Q: What does ML-r²SCAN on a learned potential's paths give for interstitial oxygen diffusion in orthorhombic Gd2MgO4 (Pbam) (ion charge: 1, path: the easiest)?
A: The migration barrier E_m is 0.8 eV.

Q: What does ML-HSE06 on a learned potential's paths give for interstitial magnesium diffusion in orthorhombic magnesium dititanate (Cmcm) (ion charge: 2, path: the easiest)?
A: The migration barrier E_m is 1.0 eV.